ML-r2SCAN meta-GGA predicts that a (110) slab of Tl2Bi2O9As2 (space group P-1) has a surface energy of 0.22 J/m².
an ML model of the study of adsorption in HSE06 (starting from r2SCAN+rVV10's structures) gives a (100) slab of NbSmBa2O6 (space group Fm-3m) an adsorption energy of O by HSE06 of 1.98 eV.